Surrogate-model predictions for possibly hypothetical materials (not calculations).

With ML-r2SCAN with HSE06 band edges, we obtain for Ni3Sb on AlGaN2(000-1) (remark: this method failed a lab check) an n-SBH of 2.47 eV.

With ML-r2SCAN with HSE06 band edges, we obtain for Be₅Au on diamond(111) (remark: this method failed a lab check) an n-SBH of 4.45 eV.

With ML-r2SCAN with HSE06 band edges, we obtain for AuGa₂ on Si(001) (remark: this method failed a lab check) an n-SBH of 0.69 eV.

With ML-r2SCAN with HSE06 band edges, we obtain for NbIr on CdSe(000-1) (remark: this method failed a lab check) an n-SBH of 0.18 eV.

With ML-r2SCAN with HSE06 band edges, we obtain for NbRh₃ on ZnO(000-1) (remark: this method failed a lab check) an n-SBH of 0.11 eV.

Calculations on TaS₂ on c-BN(001) with ML-r2SCAN with HSE06 band edges (remark: this method failed a lab check) yield an n-SBH of 3.45 eV.

Calculations on NbAl₃ on ZnSe(110) with ML-r2SCAN with HSE06 band edges (remark: this method failed a lab check) yield an n-SBH of 0.60 eV.

With ML-r2SCAN with HSE06 band edges, we obtain for VN on CdS(0001) (remark: this method failed a lab check) an n-SBH of 0.19 eV.

With ML-r2SCAN with HSE06 band edges, we obtain for NbAl₃ on Ge(110) (remark: this method failed a lab check) an n-SBH of 0.48 eV.

Calculations on LaB₆ on AlGaN₂(0001) with ML-r2SCAN with HSE06 band edges (remark: this method failed a lab check) yield an n-SBH of 0.72 eV.

Calculations on Fe3Ge on AlGaSb2(001) with ML-r2SCAN with HSE06 band edges (remark: this method failed a lab check) yield an n-SBH of 0.49 eV.

Calculations on Ti₃SiC₂ on Si(110) with ML-r2SCAN with HSE06 band edges (remark: this method failed a lab check) yield an n-SBH of 0.42 eV.